According to ML-r²SCAN, V2Co5AlGe2 [P4/mbm] has a states at Fermi level of 0.46 per eV per atom.
According to ML-r²SCAN, NiPt5Bi [Pma2] has a states at Fermi level of 0.8 per eV per atom.